ML estimates for real and hypothetical materials (not calculations)

According to ML-r²SCAN, a (11-20) slab of hexagonal Ge1 Sr1 V1 (space group P-6m2, #187) has a vacuum work function of 3.1 eV. According to ML-r²SCAN, a (112) slab of tetragonal O3 Zn1 (space group I4/mmm, #139) has a vacuum work function of 5.6 eV.